Estimates, from a fitted model

ML-estimated Debye temperature θ_D [K]:
Y2Cu2Sn: 291
Ba6Dy2Zr4O17 (P6_3/mmc): 453
Sc10CrSb5: 314
BaMgP (P2_13): 276
HfRh4C: 330
La3Ni20As6: 325
Nb0.89Zr0.11: 249
SrZr2Cu3Ru4S16: 346
PrTe3P8Pd8: 259
NiBi2Pd (P6_3/mmc): 185
CoSbTe (Pbca): 333
SrRhO3: 412
Sr2CuTe0.73W0.27O6: 398
Pr0.25Tm0.75P12Os4: 479
Ba2CoH6: 287
Cr2SnC: 374